Machine-learning estimates, not calculations

{"compound": "monoclinic HfO2", "space_group": "P21/c", "system": "Mg on Hf's site next to interstitial K", "method": "ML-predicted HSE06", "pair binding energy for a Fermi level at the host's own trapped hole's level [eV]": 0.19}